Output of a DFT surrogate (not simulated directly):

MgS(100)/CuInS2(110) stack
functional: ML-r2SCAN+rVV10 with HSE06 band edges
VBO (film relative to the substrate): -1.29 eV